KCa3Bi2F18 [C2] by ML-r2SCAN with spin–orbit coupling → conduction-band spin-splitting coefficient α 0.0662 eV Å